PaMnLiSe4 (No. 74); ML-DFT (r2SCAN); hole mass (along c) 2.20 m_e
Sr5SiSnAs6 (No. 174); ML-DFT (r2SCAN); hole mass (along c) 0.59 m_e
Sc2Si4O11 (No. 5); ML-DFT (r2SCAN); hole mass (along c) 3.4 m_e
C2H8Br2MnN4O2 (No. 45); ML-r2SCAN+rVV10; hole mass (along c) 6.9 m_e